Sr2Au3Sn6 [P-62m] by ML-r²SCAN => plasma frequency 3.30 eV
La6SbAs2P3 [C2/m] by ML-r2SCAN+rVV10 => plasma frequency 0.63 eV
K$_2$Cu$_4$Ge$_2$BiTe$_{12}$ [#12] by ML-r2SCAN+rVV10 => plasma frequency 1.74 eV
Ta3SiTe6 [P3m1] by ML-r²SCAN => Drude plasma frequency calculated with r2SCAN 1.85 eV
Co$_4$YbP$_{12}$ [#204] by ML-r²SCAN => plasma frequency 1.88 eV
Ru$_4$TiSi$_3$ [#47] by ML-r²SCAN => plasma frequency 2.44 eV
BiSn$_2$Al [#44] by ML-r2SCAN+rVV10 => plasma frequency 5.74 eV
La$_6$Al$_6$GaNi$_{14}$PPd$_6$ [#166] by ML-r²SCAN => plasma frequency 2.65 eV
Zr$_7$Y$_2$P$_{10}$ [#12] by ML-r²SCAN => plasma frequency 3.89 eV
Ni$_2$SrP$_4$ [#139] by ML-r2SCAN+rVV10 => plasma frequency 3.40 eV
Ir$_5$MnTi$_4$ [#36] by ML-r²SCAN => plasma frequency 2.66 eV
PdY$_6$Te$_5$ [#12] by ML-r2SCAN+rVV10 => plasma frequency 1.43 eV
FeYB$_2$C$_2$ [#5] by ML-r²SCAN => plasma frequency 1.78 eV
Fe$_{13}$In$_{15}$Ca$_{18}$Ge$_5$ [#71] by ML-r²SCAN => plasma frequency 1.75 eV
Mg$_2$Ga$_3$Ge$_3$Ru$_8$ [#111] by ML-r²SCAN => plasma frequency 5.31 eV
Ir$_4$RhY$_2$B$_4$ [#4] by ML-r²SCAN => plasma frequency 2.52 eV